ML-r2SCAN meta-GGA gives the (021) facet of Cu<sub>6</sub>Ni<sub>4</sub>B<sub>2</sub>Au [Cm] an electron work function of 4.80 eV.